A fitted model's guesses for known or invented materials (not first-principles results):

When Va_Am⁰ in FrAmSe4 in Immm, No. 71 (Am-rich growth conditions) is calculated with ML-r2SCAN meta-GGA, the E_form is 5.50 eV.